Crystal	Functional	Remark	Unrelaxed interfacial separation energy per unit area [J m⁻²]
Pt3Bi on a-SiO2	ML-DFT-r2SCAN	a learned potential made the glass	0.10
Ni3Ga on a-HfSiO4	ML-DFT-r2SCAN	a learned potential made the glass	0.78
crystalline Zr3Nb on a-ZrO2	ML-DFT-r2SCAN	a learned potential made the glass	4.27
crystalline Zr3Ta on amorphous HfO2	ML-DFT-r2SCAN	a learned potential made the glass	3.87